Properties predicted by machine learning for known or invented materials (not calculations):

Compound	Symmetry	Method	Electron-phonon resistivity at 300 K [μΩ-cm]
AgNbTe	P4/nmm, no. 129	ML-r2SCAN meta-GGA	53
Au3AsS4	P-43m, no. 215	ML-r2SCAN meta-GGA	91
Sc15Zn10Ga2Ni3	Pmma	ML-r2SCAN meta-GGA	62
Bi16MgBa7	P-3m1, no. 164	ML-r2SCAN meta-GGA	133
Ni13Dy4C4	Cmmm, no. 65	ML-r2SCAN meta-GGA	58
InNiSi	F-43m, no. 216	ML-r2SCAN meta-GGA	7.1
La5Pt6O	C2/m, no. 12	ML-r2SCAN meta-GGA	48
SnIn3Hf6Y7N13	P4/nmm, no. 129	ML-r2SCAN meta-GGA	24.6
Bi7InPd4	Fddd, no. 70	ML-r2SCAN meta-GGA	58
Nb4SrO6	P4/mmm, no. 123	ML-r2SCAN meta-GGA	37.3
Lu4Co4Tl3Ga	Pmm2	ML-DFT (PBEsol)	85
TiB	Cmcm, no. 63	ML-PBEsol + spin-orbit coupling	13.9
Ni12FeTaCa2	F-43m, no. 216	ML-r2SCAN meta-GGA	30.1
W3SiN6	P-62m, no. 189	ML-r2SCAN meta-GGA	43.9
WZr13Na2C6	Pm, no. 6	ML-r2SCAN meta-GGA	73
Ga7Mg3YGe7	P6_3/mmc, no. 194	ML-r2SCAN meta-GGA	66
Hf7ScN10	I4_1/amd, no. 141	ML-r2SCAN meta-GGA	35.2
YAg2	I41/amd	ML-DFT (PBEsol)	14.8
VHf3C3	Cmcm, no. 63	ML-r2SCAN meta-GGA	29.2
Li6Rh5As	P2/m	ML-r2SCAN meta-GGA	14.3
AuLaN	P4/nmm, no. 129	ML-r2SCAN meta-GGA	41.5
Cu3PdCa4	P-6m2, no. 187	ML-r2SCAN meta-GGA	10.2
Sr4Ba5	I4/mmm, no. 139	ML-r2SCAN meta-GGA	52
Ti10CoSi4Pd5Pt4	P-4m2, no. 115	ML-r2SCAN meta-GGA	96
Pr2Ni2Sn3	Cmcm	ML-r2SCAN meta-GGA	66
Sr5Au2Bi5	C2/m	ML-PBEsol + spin-orbit coupling	107
Ga3InY2	Fmmm, no. 69	ML-PBEsol + spin-orbit coupling	32.3
Pd8Bi3Zr6Eu	Fd-3m, no. 227	ML-DFT (PBEsol)	92
In9U5N9	P-1, no. 2	ML-r2SCAN meta-GGA	82
YLaLi2	R-3m, no. 166	ML-r2SCAN meta-GGA	97
In12PtSn4	Im-3m, no. 229	ML-r2SCAN meta-GGA	30.9
Ti4GaCl3	P6_3/mmc, no. 194	ML-r2SCAN meta-GGA	98